According to ML-r2SCAN, Zn5Ge3Bi2Pt25 (#156) has a plasma energy ħω_p of 2.73 eV.